1. WO2(TeO3) (Cc): ML-r2SCAN binding energy of the hole polaron 263 meV
2. monoclinic AgInSeTe (Cc): ML-r2SCAN+rVV10 and r2SCAN binding energy of the hole polaron 7.6 meV
3. CsTmZrSe4 (Pmm2): ML-r2SCAN binding energy of the hole polaron 49 meV
4. tetragonal Cu₄O₄SSe₃Y₄ (P4mm): ML-r2SCAN binding energy of the hole polaron 77 meV
5. monoclinic AgS₃ScSr (P2₁/m): ML-r2SCAN binding energy of the hole polaron 72 meV
6. monoclinic Cu₂HfKNaS₄ (C2/m): ML-r2SCAN binding energy of the hole polaron 66 meV
7. orthorhombic Al₂BaO₅Zn (Pnma): ML-r2SCAN binding energy of the hole polaron 360 meV
8. tetragonal H₃₈C₁₈NClO₁₄ (I4mm): ML-r2SCAN binding energy of the hole polaron 361 meV
9. Sr2YScS5 (Cmc21): ML-r2SCAN+rVV10 and r2SCAN binding energy of the hole polaron 85 meV
10. Li4Sr3Ge2N6 (C2/m): ML-r2SCAN binding energy of the hole polaron 149 meV
11. cubic In₆O₃₅Sc₄Si₁₀ (Fd-3m): ML-r2SCAN binding energy of the hole polaron 385 meV
12. HoTeF (P4/nmm): ML-r2SCAN binding energy of the hole polaron 42 meV
13. Li2MgSiTe4 (I-42m): ML-r2SCAN+rVV10 and r2SCAN binding energy of the hole polaron 27.4 meV
14. Na3Tl21P8O32 (P63): ML-r2SCAN binding energy of the hole polaron 156 meV
15. monoclinic Cd₃STe₂ (Cc): ML-r2SCAN+rVV10 and r2SCAN binding energy of the hole polaron 19.2 meV
16. YAl4In3Ag8O16 (P-3m1): ML-r2SCAN binding energy of the hole polaron 147 meV